Surrogate-model predictions for known or invented materials (not calculations):

With ML-r2SCAN, quasi-harmonic to first order, we obtain for Zr2TiO6 (Pbcn) a mean linear thermal expansion at 300 K by r2SCAN of 7.5 10⁻⁶/K.
Calculations on monoclinic Ca2EuNb3O12 (P2/c, #13) with ML-r2SCAN meta-GGA yield a mean linear thermal expansion at 300 K of 7.9 ppm/K.
With ML-r2SCAN, quasi-harmonic to first order, we obtain for orthorhombic Ta6W5Ir (Immm, #71) a mean linear thermal expansion at 300 K by r2SCAN of 5.2 10⁻⁶/K.
Calculations on tetragonal Zr2Ni3 (I4/mmm, #139) with ML-r2SCAN, quasi-harmonic to first order yield a mean linear thermal expansion at 300 K by r2SCAN of 10.2 10⁻⁶/K.
Calculations on Sc3Ir (Pnma) with ML-r2SCAN, quasi-harmonic to first order yield a mean linear thermal expansion at 300 K by r2SCAN of 10.5 10⁻⁶/K.
With ML-r2SCAN meta-GGA, we obtain for AsB2 (P6/mmm) a mean linear thermal expansion at 300 K of 7.1 ppm/K.
Calculations on Gd4HfO8 (C2/m) with ML-r2SCAN meta-GGA yield a mean linear thermal expansion at 300 K of 6.6 ppm/K.
Calculations on LaIr2Nb2 (I4/mmm) with ML-r2SCAN meta-GGA yield a mean linear thermal expansion at 300 K of 6.7 ppm/K.
Calculations on Cu2CdSiTe4 (I-42m) with ML-r2SCAN+rVV10, quasi-harmonic to first order yield a mean linear thermal expansion at 300 K by r2SCAN of 8.8 10⁻⁶/K.
Calculations on Nb2Si (I4/mcm) with ML-r2SCAN, quasi-harmonic to first order yield a mean linear thermal expansion at 300 K by r2SCAN of 6.0 10⁻⁶/K.
With ML-r2SCAN, quasi-harmonic to first order, we obtain for cubic Ce3GaB (Pm-3m, #221) a mean linear thermal expansion at 300 K by r2SCAN of 10.0 10⁻⁶/K.
Calculations on GeB2 (P63/mmc) with ML-r2SCAN meta-GGA yield a mean linear thermal expansion at 300 K of 6.1 ppm/K.